* NbMoTe4 (space group Pm): ML-r²SCAN+rVV10 C11 106 GPa
* K2CaHf2Se6 (space group Cmcm, #63): ML-DFT-r2SCAN C11 87 GPa
* TmNiZn (space group P-62m): ML-DFT-r2SCAN C11 140 GPa
* CaAgSe2 (space group P2_1/c, #14): ML-DFT-r2SCAN C11 82 GPa
* MgCaCdAs2 (space group Cmc2_1, #36): ML-r²SCAN+rVV10 C11 114 GPa
* Ca2In2O5 (space group P63/mmc): ML-DFT-r2SCAN C11 185 GPa
* Ca2PtAu3Sn4 (space group P-4m2, #115): ML-DFT-r2SCAN C11 89 GPa
* Cu2AuB2 (space group I4/mmm, #139): ML-DFT-r2SCAN C11 259 GPa
* Hf3Cu2SiAg2Ru8 (space group R3, #146): ML-DFT-r2SCAN C11 312 GPa
* Tm2PdAl3 (space group Cm, #8): ML-DFT-r2SCAN C11 157 GPa
* UPtAu4 (space group Pbam, #55): ML-DFT-r2SCAN C11 193 GPa
* MnGe (space group P6/mmm, #191): ML-DFT-r2SCAN C11 238 GPa